Rough figures, taken from calculations and perturbed at random

With approximate HSE06, we obtain for a Ga–S defect pair (Ga_{i}–S_{O}) in beta-gallia (C2/m) a pairing energy for neutral pair from neutral constituents (positive = bound) of 0.52 eV. Calculations on a F–F defect pair (FS–FS) in 2H-molybdenum(IV) sulfide with approximate HSE06 yield a pairing energy for (F_{S}-F_{S})^{•} from F_{S}^{×} + F_{S}^{•} (positive = bound) of -0.11 eV. Calculations on a missing Si atom neighboring vanadium at the Si position in 4H-carborundum with approximate HSE06 (remark: vanadium_Si–v_Si can rearrange into a lower defect; v_Si can rearrange into a lower defect) yield a pairing energy for (vanadium_{Si}-V_{Si})′′ from vanadium_{Si}′ + V_{Si}′ (positive = bound) of 0.57 eV. With approximate HSE06, we obtain for a H–vacancy defect pair (H_{i}–V_{Al}) in zinc-blende aluminium arsenide (remark: v_Al–H_i can rearrange into a lower defect; v_Al can rearrange into a lower defect) a pairing energy for (V_{Al}-H_{i})′′ from V_{Al}′ + H_{i}′ (positive = bound) of 2.23 eV.